TaV on an a-ZrO2 substrate was studied in ML-r2SCAN meta-GGA (remark: a learned potential made the glass; this method failed a lab check), where its effective workfunction Φ_eff equals 3.90 eV.